Machine-learning estimates, not calculations

Task: estimate the ML-estimated DFT-HSE06 result for a N–K defect pair (N_O–K_i) in monoclinic hafnium dioxide (remark: shallow levels aren't counted).
Answer: charge-state transition level (6+/5+) referenced to the VBM 0.43 eV